ZrNb₁₂Al₁₀Zn (Immm) | ML-r2SCAN | elastic constant (C66): 90 GPa
P₁₄H₂₈CoN₂O₁₂ (P1̄) | ML-r2SCAN+U+rVV10 | elastic constant (C66): 8 GPa
Zr₄ZnSc (I422) | ML-r2SCAN | elastic constant (C66): 38 GPa
NaSnP3O9 (P212121) | ML-r2SCAN+U | elastic constant (C66): 22 GPa
Ca₂SiSe₅ (Cm) | ML-r2SCAN+rVV10 and r2SCAN | elastic constant (C66): 11 GPa
Y₅PdPt₄ (P4/mmm) | ML-r2SCAN | elastic constant (C66): 38 GPa
V3W5Cu2 (P-1) | ML-r2SCAN | elastic constant (C66): 93 GPa
CAlBaO (P4/nmm) | ML-r2SCAN | elastic constant (C66): 58 GPa
Ni₃Au₄Sn (I4/mmm) | ML-r2SCAN | elastic constant (C66): 41 GPa
AuNb₄C₂S₄ (P2/m) | ML-r2SCAN | elastic constant (C66): 71 GPa
Sc₂PdIn₈ (P4/mmm) | ML-r2SCAN | elastic constant (C66): 25 GPa
Y₂Zr₂O₅S₂ (I4/mmm) | ML-r2SCAN | elastic constant (C66): 82 GPa
Co₃RuB₅ (Cm) | ML-r2SCAN | elastic constant (C66): 143 GPa
Ca₃Hf₈Co₄Pd₁₅ (Cmm2) | ML-r2SCAN | elastic constant (C66): 62 GPa
Hf4PdNi (P4/mmm) | ML-r2SCAN | elastic constant (C66): 54 GPa
Y2Rh2Ag (P4/mbm) | ML-r2SCAN | elastic constant (C66): 39 GPa
Y₂AgCu₂ (Immm) | ML-r2SCAN | elastic constant (C66): 33 GPa
Zr₂₀Zn₉Cu₆Au₅ (P4/mmm) | ML-r2SCAN | elastic constant (C66): 55 GPa
Sm₃Cu₄Sn₈Ir₃ (C2/m) | ML-r2SCAN | elastic constant (C66): 49 GPa
Sc₆NiTi₅ (Cmmm) | ML-r2SCAN | elastic constant (C66): 26 GPa
B₁₄H₂₀MnSn₂Nb₁₀ (P1̄) | ML-r2SCAN+rVV10 | elastic constant (C66): 58 GPa
ordered Ba₀.₂₅Ca₀.₇₅S (Cmmm) | ML-r2SCAN+rVV10 | elastic constant (C66): 30 GPa
VInGa (I4mm) | ML-r2SCAN | elastic constant (C66): 63 GPa
La₂Sc₂Zn (C2/c) | ML-r2SCAN | elastic constant (C66): 22 GPa